Machine-learning estimates for real and hypothetical materials (not first-principles results):

Ba₄Bi₂O₉ (P-1), (02-1) surface plane
functional: ML-r2SCAN meta-GGA
ionization potential: 4.36 eV

Al₃PSe₃ (Pmn2₁), (010) surface plane
functional: ML-r2SCAN+rVV10
ionization potential: 5.89 eV

NaSb3F10 (P63), (20-21) surface
functional: ML-r2SCAN meta-GGA
ionization potential: 7.71 eV

PtSe (P4₂/mmc), (001) surface plane
functional: ML-r2SCAN meta-GGA
ionization potential: 5.49 eV